Estimates, from a fitted model

# ML-estimated energy gap [eV]; ML-estimated thermal conductivity [W/(m K)]; ML-estimated volume per atom [Å³]; ML-estimated highest phonon frequency [cm⁻¹]; ML-estimated bulk modulus [GPa]
Ga2Sr2SiS7: 3.8 1.05 23 559 48
NiBr1.2I0.8: 2.4 2.23 27 263 19
MgZnS2: 4.2 6.8 21 363 68
Cd3.2Cr0.8I3Sb2: 1.3 0.77 32 231 28
ZnLiNaSe2: 2.7 1.70 21 358 37
GaSe0.63Te0.37: 1.8 7.4 26 304 34
La1.94Y0.06Tc2O7: 1.3 3.01 12.9 740 160
Zn4Hf3Sr3Te6O25: 3.9 1.04 15.2 800 56
InTeCl (indium telluride chloride) (P63mc): 2.4 0.99 32 258 22
Sn2GaCr3Se8: 0.68 0.97 23 296 54
GaLi3P2: 2.2 6.1 16.4 427 49
Pr0.1Dy1.9O3 (Ia-3): 5.1 6.2 15.2 604 150
Al0.06Ga0.94N: 3.4 43.6 11.5 717 200
GeIr2Se5: 0.9 3.51 20 280 80
SrNaB5O9: 4.9 2.43 11.3 1550 44
Bi7O5F10.94Br0.06: 4.1 0.81 14.9 593 63
KAl0.3Ga0.7Si2O6: 6.8 2.57 13.7 1127 65
SnSe0.8S0.2: 0.9 1.12 26 230 35
YTlSe2: 1.5 1.19 28 177 42
AlSm2Na3Te4S2: 2.0 0.68 28 341 32
K2TaAg0.97Na0.03S4: 2.8 0.91 28 445 18
PbBi0.3Sb1.7Te4: 0.22 0.86 32 153 39
Y0.5Sc0.5PO4: 7.0 8.2 11.5 1097 150
Hg0.7Zn0.3Te (F-43m): 0.28 1.14 32 172 43
Na2SiBe3As4: 1.6 5.9 18.6 565 51
CuGe0.63Sb0.37Se2: 1.1 1.40 23 262 49
Pr0.32Al0.68N (P63mc): 3.4 5.4 12.5 799 160
GaP0.7Sb0.3: 1.7 14.6 22 362 78
KYb0.1Tm0.9Se2: 3.0 2.26 28 191 41
AlAgAs2S6: 2.1 1.04 22 472 26
YRhO3: 1.8 5.5 11.3 641 200
Cd2P3B: 1.5 3.06 19.5 800 65